{"formula": "Cs2 F6 O3 Ta2", "sg": "Pnma, #62", "xc": "ML-r2SCAN shifted to the HSE06 gap", "refractive index at 589 nm (along c)": 1.71}
{"formula": "B1 F2 Ga1 Mg1 O3", "sg": "P6₃/m, #176", "xc": "ML-r2SCAN shifted to the HSE06 gap", "refractive index at 589 nm (along c)": 1.56}
{"formula": "BaAl2Ga3Se8", "sg": "Pmn21", "xc": "ML-r2SCAN+rVV10 shifted to the HSE06 gap", "refractive index at 589 nm (along c)": 2.58}
{"formula": "H3 Na2 P2 Rb1", "sg": "P2₁, #4", "xc": "ML-r2SCAN+rVV10 shifted to the HSE06 gap", "refractive index at 589 nm (along c)": 2.07}
{"formula": "F2 Ru1 S1", "sg": "Immm, #71", "xc": "ML-r2SCAN+rVV10 shifted to the HSE06 gap", "refractive index at 589 nm (along c)": 2.50}
{"formula": "Ca1 Mn2 O24 Sr3 Te6", "sg": "Pccn, #56", "xc": "ML-r2SCAN+U shifted to the HSE06 gap", "refractive index at 589 nm (along c)": 2.00}
{"formula": "As6 Mn2 Ni1 O24 Ti3", "sg": "R3, #146", "xc": "ML-r2SCAN+U shifted to the HSE06 gap", "refractive index at 589 nm (along c)": 1.92}
{"formula": "Mg1 P2 Zn2", "sg": "P3̄m1, #164", "xc": "ML-r2SCAN shifted to the HSE06 gap", "refractive index at 589 nm (along c)": 3.65}
{"formula": "Nb1 O4 Tb1", "sg": "I4₁/amd, #141", "xc": "ML-r2SCAN shifted to the HSE06 gap", "refractive index at 589 nm (along c)": 2.04}
{"formula": "B1 C4 Li1 O8", "sg": "Pnma, #62", "xc": "ML-r2SCAN shifted to the HSE06 gap", "refractive index at 589 nm (along c)": 1.60}
{"formula": "C4 Cs1 Ga1 N4", "sg": "I4₁/a, #88", "xc": "ML-r2SCAN shifted to the HSE06 gap", "refractive index at 589 nm (along c)": 1.57}
{"formula": "NaTiF4", "sg": "Pbcn", "xc": "ML-r2SCAN+U shifted to the HSE06 gap", "refractive index at 589 nm (along c)": 1.47}
{"formula": "Si₂H₁₁C₂NO₄", "sg": "C2, #5", "xc": "ML-r2SCAN+rVV10 shifted to the HSE06 gap", "refractive index at 589 nm (along c)": 1.54}
{"formula": "Cs1 O8 Rh1 Se2", "sg": "P3̄, #147", "xc": "ML-r2SCAN shifted to the HSE06 gap", "refractive index at 589 nm (along c)": 1.86}
{"formula": "Cr1 Ga3 O8 Zn2", "sg": "R3̄m, #166", "xc": "ML-r2SCAN+U shifted to the HSE06 gap", "refractive index at 589 nm (along c)": 1.95}
{"formula": "Hg4 Se6 Si1", "sg": "Cc, #9", "xc": "ML-r2SCAN+rVV10 shifted to the HSE06 gap", "refractive index at 589 nm (along c)": 3.29}
{"formula": "zircon-type PbThV₂O₈", "sg": "I4̄m2, #119", "xc": "ML-r2SCAN shifted to the HSE06 gap", "refractive index at 589 nm (along c)": 2.34}
{"formula": "F7 K1 Pb1 Rb2", "sg": "C2/m, #12", "xc": "ML-r2SCAN shifted to the HSE06 gap", "refractive index at 589 nm (along c)": 1.47}
{"formula": "O14 Po3 Sm6 Sr2 Te3", "sg": "P321, #150", "xc": "ML-r2SCAN shifted to the HSE06 gap", "refractive index at 589 nm (along c)": 2.53}
{"formula": "FrNF6", "sg": "R-3m", "xc": "ML-r2SCAN shifted to the HSE06 gap", "refractive index at 589 nm (along c)": 1.53}
{"formula": "Ga1 K2 Li1 P2", "sg": "Ibam, #72", "xc": "ML-r2SCAN+rVV10 shifted to the HSE06 gap", "refractive index at 589 nm (along c)": 2.91}
{"formula": "Ho2 Pb3 S12 Sn3", "sg": "Pmc2₁, #26", "xc": "ML-r2SCAN shifted to the HSE06 gap", "refractive index at 589 nm (along c)": 3.23}
{"formula": "Ag2 K2 Se4 Ti1", "sg": "P1̄, #2", "xc": "ML-r2SCAN+rVV10 shifted to the HSE06 gap", "refractive index at 589 nm (along c)": 2.67}
{"formula": "Ac1 Ba1 Cu1 Se2 Te1", "sg": "Pnma, #62", "xc": "ML-r2SCAN+rVV10 shifted to the HSE06 gap", "refractive index at 589 nm (along c)": 2.89}
{"formula": "Mg2GdYTi2O9", "sg": "Amm2", "xc": "ML-r2SCAN shifted to the HSE06 gap", "refractive index at 589 nm (along c)": 2.11}
{"formula": "Ba1 O6 V2", "sg": "Pnma, #62", "xc": "ML-r2SCAN shifted to the HSE06 gap", "refractive index at 589 nm (along c)": 2.19}
{"formula": "Hf1 S5 Sc2", "sg": "Pnma, #62", "xc": "ML-r2SCAN shifted to the HSE06 gap", "refractive index at 589 nm (along c)": 3.26}
{"formula": "F8 K6 Sr1", "sg": "R3̄, #148", "xc": "ML-r2SCAN shifted to the HSE06 gap", "refractive index at 589 nm (along c)": 1.39}
{"formula": "KLaF4", "sg": "I41/amd", "xc": "ML-r2SCAN shifted to the HSE06 gap", "refractive index at 589 nm (along c)": 1.48}
{"formula": "Cd3 Cu6 Ga4 Se18 Si3", "sg": "P2₁, #4", "xc": "ML-r2SCAN+rVV10 shifted to the HSE06 gap", "refractive index at 589 nm (along c)": 3.01}
{"formula": "Ca1 Cl6 Cs1 Y1", "sg": "P312, #149", "xc": "ML-r2SCAN shifted to the HSE06 gap+SOC", "refractive index at 589 nm (along c)": 1.60}